{"formula": "tetragonal NiTi4Zn5", "sg": "No. 123", "xc": "ML-DFT-r2SCAN", "formation energy [eV per atom]": -0.23}
{"formula": "tetragonal MnPd (101)/cubic CaS (100) Schottky contact", "xc": "ML-r2SCAN+rVV10 with HSE06 band edges", "remark": "this method failed a lab check", "electron barrier [eV]": 0.94}